triclinic Sr₂CrFeW₃O₁₂ in P1̄, triclinic | ML-DFT-HSE06 | clamped-ion dielectric permittivity ε(∞) 4.43
Sr₂Sb₂O₇ weberite | ML-DFT-r2SCAN | clamped-ion dielectric permittivity ε(∞) 3.67
monoclinic Ta₂SbO₇ in Cc, monoclinic | ML-DFT-r2SCAN | ε_elec from r2SCAN 4.97
rhombohedral C₆H₁₂PON₃ in R3m, rhombohedral | ML-r2SCAN and r2SCAN+rVV10 | clamped-ion dielectric permittivity ε(∞) 2.58
tetragonal KNaAlTaO₅ in P4/nmm, tetragonal | ML-DFT-HSE06 | clamped-ion dielectric permittivity ε(∞) 2.91
monoclinic BeCdSe₂ in Pm, monoclinic | ML-r2SCAN and r2SCAN+rVV10 | clamped-ion dielectric permittivity ε(∞) 6.06
rhombohedral Ba₂SiO₄ in R3̄, rhombohedral | ML-DFT-r2SCAN | ε_elec from r2SCAN 3.19
HfTi7O16 in Immm | ML-DFT-HSE06 | clamped-ion dielectric permittivity ε(∞) 5.86
orthorhombic Zn₃In₄Ga₂O₁₂ in Pcca, orthorhombic | ML-DFT-r2SCAN | ε_elec from r2SCAN 4.17
rhombohedral Sr₂BTaO₆ in R3̄m, rhombohedral | ML-DFT-HSE06 | clamped-ion dielectric permittivity ε(∞) 3.46
monoclinic NaYF₄ in P2₁/c, monoclinic | ML-DFT-r2SCAN | clamped-ion dielectric permittivity ε(∞) 2.13
orthorhombic CaBe₂In₂SiS₆ in Pna2₁, orthorhombic | ML-HSE06, on the structure from r2SCAN | HSE06 electronic dielectric constant 6.30
rhombohedral Bi₃EuO₆ in R3̄, rhombohedral | ML-DFT-r2SCAN | clamped-ion dielectric permittivity ε(∞) 5.42
rhombohedral RbSbO₃ in R3̄, rhombohedral | ML-DFT-HSE06 | clamped-ion dielectric permittivity ε(∞) 2.94
tetragonal Ti₄V₂CdO₁₀ in I4₁/amd, tetragonal | ML-r2SCAN+U and HSE06 | clamped-ion dielectric permittivity ε(∞) 5.85
orthorhombic Ga₃SbAs₂ in I222, orthorhombic | ML-r2SCAN and r2SCAN+rVV10 | clamped-ion dielectric permittivity ε(∞) 12.9
hexagonal ZnMnSiO₄ in P6₃, hexagonal | ML-DFT-HSE06 | clamped-ion dielectric permittivity ε(∞) 2.94
triclinic Ba₄Mg₂Zn₂HgTe₈S in P1̄, triclinic | ML-DFT-r2SCAN | ε_elec from r2SCAN 6.51
orthorhombic CdHgSnS₄ in Ama2, orthorhombic | ML-DFT-HSE06 | clamped-ion dielectric permittivity ε(∞) 5.76
trigonal KLi₅Zn₃Se₃S₃ in P31m, trigonal | ML-DFT-r2SCAN | clamped-ion dielectric permittivity ε(∞) 4.69
LuTaO4 in C2/c | ML-DFT-r2SCAN | clamped-ion dielectric permittivity ε(∞) 4.41
monoclinic Sm₂MgZrO₆ in P2₁/c, monoclinic | ML-DFT-HSE06 | clamped-ion dielectric permittivity ε(∞) 4.01
tetragonal CsIn(NH₂)₄ in P4/n, tetragonal | ML-r2SCAN and r2SCAN+rVV10 | clamped-ion dielectric permittivity ε(∞) 2.89
trigonal Ni₁₁O₁₂ in P3₁12, trigonal | ML-r2SCAN+U and HSE06 | clamped-ion dielectric permittivity ε(∞) 5.88
Rb2CaUSe5 in P2/m | ML-DFT-HSE06 | clamped-ion dielectric permittivity ε(∞) 5.22
CaZrPd2Bi2 in I-42d | ML-DFT-r2SCAN | clamped-ion dielectric permittivity ε(∞) 22.2
CsLu2Cu3Se5 in Cmcm | ML-DFT-r2SCAN | ε_elec from r2SCAN 7.69
monoclinic ScCd₄O(BO₃)₃ in Cm, monoclinic | ML-DFT-r2SCAN | clamped-ion dielectric permittivity ε(∞) 3.66
monoclinic Sr₂GeO₄ in C2/m, monoclinic | ML-DFT-HSE06 | clamped-ion dielectric permittivity ε(∞) 2.98
C4F5LiO2 in C2/c | ML-DFT-HSE06 | clamped-ion dielectric permittivity ε(∞) 2.19
monoclinic RbBiZnS₃ in C2, monoclinic | ML-DFT-r2SCAN | ε_elec from r2SCAN 5.44
triclinic CaTiRuO₇ in P1̄, triclinic | ML-DFT-HSE06 | clamped-ion dielectric permittivity ε(∞) 4.62